A fitted model's guesses for known or invented materials.

At the ML-r²SCAN level, the (310) surface plane of cubic CaCu7O12 in Im-3 shows a *NH3 adsorption energy ΔE from r2SCAN of -1.42 eV.